Calculated results with some random noise added

gallium nitride, Mn-on-Ga substitution complexed with a Ge-on-Ga substitution by approximate HSE06 hybrid DFT -> pairing energy for neutral pair from neutral constituents (energy cost of separating the pair) 2.24 eV